Estimates for ideal, clean interfaces

P-3m1 Ag2F (10-10)/F-43m CdTe (100) stack by ML-estimated r2SCAN+rVV10 (remark: this method failed a lab check: work of separation) → work of separation W_sep 0.88 J m-2
R-3m RbDyO2(10-14) on Ibam Ba2ZnBi2(010) by ML-estimated r2SCAN+rVV10 → work of separation W_sep 0.58 J m-2
Pm-3m AuZn (110)/Fm-3m CoSi2 (110) stack by ML-estimated r2SCAN+rVV10 → work of separation W_sep 2.47 J m-2
Fm-3m Co (100)/Im-3m W (100) stack by ML-estimated r2SCAN+rVV10 → work of separation W_sep 4.88 J m-2